ML-DD-RSH-CAM predicts that Zr on Ac's site in Ac2Ti4O11 [C2/c] (remark: further charges may be stable) has an acceptor ionization energy (0/−) of 5.5 eV.
ML-r2SCAN+rVV10 with HSE06 band edges predicts that Zn(0001)/diamond-type C(111) has an n-type SBH of 3.7 eV.
ML-r2SCAN+rVV10 with HSE06 band edges predicts that trigonal Tm2O2S(0001) covered by hexagonal CdS(10-10) (remark: 4f levels left out) has a VBO (CdS − Tm2O2S) of 0.0 eV.
ML-PBEsol predicts that a (010)-oriented surface of CrFe3B2 [No. 42] has a work function φ of 4.7 eV.
ML-r2SCAN+rVV10 predicts that amorphous Ba0.22Si0.07Te0.71 (remark: a learned potential made the glass) has an E-modulus of 22 GPa.
ML-r2SCAN with hybrid band edges predicts that the 4H-SiC–LaBO3 interface (remark: a learned potential made the glass; this method failed a lab check) has an electron barrier height of 1.4 eV.
ML-r2SCAN gives Sc4Ag2AuIn [No. 166] an enthalpy of formation of -0.5 eV atom⁻¹.
ML-r2SCAN predicts that Y4CuAlN2 [P-6m2] has a predicted electronic band gap of 0.0 eV.
ML-r2SCAN+rVV10 with HSE06 band edges gives the monolayer SnS2/Mo(100) interface (remark: this method failed a lab check) an n-type SBH of 0.7 eV.
ML-r2SCAN with HSE06 band edges gives Mg incorporated on the La sublattice in La2Si2O7 [No. 12] (remark: further charges may be stable) an acceptor ionization energy (0/−) of 1.6 eV.
ML-HSE06+SOC predicts that the ZnSeTe (Te content 56.25%)–AlGaSb (Al content 43.75%) heterointerface, (110) orientation, at the in-plane lattice constant of GaSb (remark: this method failed a lab check) has a CBO (Al0.4375Ga0.5625Sb − ZnSe0.4375Te0.5625) of 0.4 eV.
ML-r2SCAN gives Sr3Pd2Ag9 [No. 71] a predicted electronic band gap of 0.0 eV.
ML-r2SCAN predicts that Pb2BeSi2O7 [P42/mnm] has an effective mass of a hole (m*_h) of 2.0 m_0.
ML-r2SCAN gives BaSrSn2IrRh3 [No. 71] a predicted electronic band gap of 0.0 eV.
ML-HSE06 gives a (10-1)-oriented surface of CaMn(PO4)2 [No. 11] (from the bulk band edges) an IP of 8.9 eV.
ML-PBEsol gives Fe2TeAsAuSe [No. 160] an intrinsic resistivity at 300 K of 110 micro-ohm cm.
ML-r2SCAN+rVV10 gives cubic ErAuSn(100) with a body-centered tetragonal In(110) overlayer (remark: this method failed a lab check) an ideal work of separation of 1.5 J/m2.
ML-r2SCAN gives Y3As2B [No. 139] a Drude plasma frequency of 2.5 eV.
ML-DD-RSH-CAM gives Sb vacancy in CdGa4Sb4Te [R3m] (remark: further charges may be stable) a (+/0) thermodynamic transition level above the valence band edge of 0.2 eV.
ML-r2SCAN+rVV10 with HSE06 band edges gives the monolayer SnO/In(001) interface (remark: this method failed a lab check) an n-type SBH of 1.7 eV.
ML-r2SCAN+rVV10 with HSE06 band edges gives cubic RbCl(100) covered by tetragonal NiF2(100), coincidence cell 2 a VBO (NiF2 − RbCl) of -0.8 eV.
ML-r2SCAN predicts that the (001) surface of YAu2P4 [Fddd] has a work function φ of 4.4 eV.
ML-HSE06+SOC predicts that Si0.75Ge0.25/Si0.03125Ge0.96875 on GaP(110) (remark: this method failed a lab check) has a CBO (Si0.03125Ge0.96875 − Si0.75Ge0.25) of 0.0 eV.
ML-r2SCAN+rVV10 predicts that trigonal SiO2(10-11) with a cubic Sc4C3(100) overlayer, coincidence cell 3 (remark: this method failed a lab check) has an ideal work of separation of 3.1 J/m2.